According to ML-DD-RSH-CAM, the Mg_Ga defect in ordered Ga₀.₅Al₀.₅Sb (space group P4̄m2, No. 115) (remark: further charges may be stable) has a transition level above valence band (0/-1) of 0.0 eV.
At the ML-r2SCAN level, AlAs₂MgNa (space group P2/m, No. 10) (remark: without LO-TO splitting) shows a highest zone-center phonon of 365 cm-1.
According to ML-r2SCAN, the V_S (q = 0) defect in InS₃Si (space group P3̄1m, No. 162) (S-rich chemical potentials) has a formation energy of 2.6 eV.
According to ML-r²SCAN+rVV10, the HKSe(100) surface (space group P2₁/m, No. 11) has an ionization potential of 4.7 eV.
According to ML-HSE06, AsBa₁₂Li₃Sb₂Te₉ (space group Pnma, No. 62) has a predicted band gap of 1.6 eV.
According to ML-r²SCAN+rVV10 with HSE06 band edges, the orthorhombic IrGe (101)/orthorhombic GeAsSe (001) interface (remark: this method failed a lab check) has an electron barrier of 1.0 eV.
According to ML-DD-r²SCANH with spin-orbit coupling, As2O5 (space group I-4) has a predicted band gap of 5.5 eV.
At the ML-DD-RSH-CAM level, the F_O defect in CuLaOSe (space group P4/nmm, No. 129) (remark: further charges may be stable) shows a transition level above valence band (0/-1) of 3.1 eV.
At the ML-r2SCAN level, Ba₂Cd₂Sc₂Se₁₃Si₃ (space group Cmce, No. 64) shows an electronic permittivity by r2SCAN of 6.4.
According to ML-r²SCAN+rVV10, amorphous Te82N18 oxide (remark: a learned potential made the glass) has a Young's modulus of 46 GPa.
At the ML-r²SCAN+rVV10 with HSE06 band edges level, gold (001) on scandium nitride (001) (rock salt structure) shows an electron barrier of 0.2 eV.
At the ML-r²SCAN+D4 level, the KLuMg₆S₈(011̄2) surface (space group P3̄m1, No. 164) shows a surface energy of 0.6 J/m2.
At the ML-r²SCAN with HSE06 band edges level, a HfNi₂Ga/InGaAs₂ (110) stack (remark: this method failed a lab check) shows an electron barrier of -0.2 eV.
At the ML-r²SCAN+rVV10 level, β-PbF₂ (110) on an orthorhombic gold(III) oxide (110) substrate (remark: this method failed a lab check) shows a work of separation of 1.4 J/m².
According to ML-r2SCAN, the Rh₃SbSn₂(0001) surface (space group P6̄2m, No. 189) has a work function of 4.5 eV.
According to an ML model of a learned potential, amorphous Si₀.₃₅Ta₀.₂₉Al₀.₁₉Y₀.₁₇O₁.₉₆₅ has a density of 4.5 g/cm³.
According to ML-r2SCAN, HfIr₄Sc₃ (space group I4/mmm, No. 139) has a plasma frequency of 5.3 eV.
At the ML-r2SCAN level, the (010) surface of Mn2GaB2 (space group Cmmm) shows a surface energy of 1.4 J/m2.
According to ML-r2SCAN, the (001) surface of Sr5Tl3 (space group I4/mcm) has a work function of 2.9 eV.
At the ML-HSE06 level, the Ni_Pt defect in KPPtS₄ (space group I4/mcm, No. 140) (remark: further charges may be stable) shows a transition level above valence band (0/-1) of 1.9 eV.
According to ML-r²SCAN+rVV10 with HSE06 band edges, the N_S defect in NbS₃ (space group P2₁/c, No. 14) (remark: further charges may be stable) has a transition level above valence band (0/-1) of 0.9 eV.
At the ML-r²SCAN with hybrid band edges level, the a-B₀.₈Si₀.₂O₁.₆/InGaP₂ interface (remark: a learned potential made the glass; this method failed a lab check) shows an electron barrier of 4.4 eV.
At the ML-r2SCAN level, CuFe₈Nb₄Ni₃ (space group P4mm, No. 99) shows a predicted band gap of 0.0 eV.
According to ML-r2SCAN, crystalline HfW on amorphous Al2O3 (remark: a learned potential made the glass; this method failed a lab check) has an effective work function of 3.8 eV.
At the ML-r²SCAN with HSE06's shift level, amorphous SiLaOxNy (Si:La = 72:28, O:N = 70:30) (remark: a learned potential made the glass; this method failed a lab check) shows a predicted Tauc gap of 5.0 eV.
At the ML-r2SCAN level, a NbIr/germanium (001) stack shows an interface energy of 0.9 J/m².
According to ML-r2SCAN, the (110) surface of SrLaSb4Ir3S7 (space group P213) has an adsorption energy of CO by r2SCAN of -2.1 eV.
At the ML-r²SCAN+rVV10 level, the PrSb₃Se₆(001) surface (space group P2₁/m, No. 11) (remark: 4f levels left out) shows an ionization potential of 5.6 eV.
At the ML-r²SCAN+rVV10 level, Bi₁₀Mg₂O₁₇ (space group Cm, No. 8) shows an electron effective mass of 0.7 m_e.
According to ML-HSE06 + SOC, the interface of cadmium selenide with In₀.₆₂₅Al₀.₀₆₂₅Ga₀.₃₁₂₅As on ZnTe(001) (remark: this method failed a lab check) has an electron barrier from the first layer into the second of -0.1 eV.
At the ML-HSE06 + SOC level, ZnTe/In0.4375Al0.375Ga0.1875As0.5P0.5 on In0.625Al0.375As(001) (remark: this method failed a lab check) shows a hole barrier from the first layer into the second of 0.3 eV.
According to ML-r²SCAN with HSE06 band edges, the As_Se defect in IrSbSe (space group P2₁3, No. 198) (remark: further charges may be stable) has a transition level above valence band (0/-1) of 0.0 eV.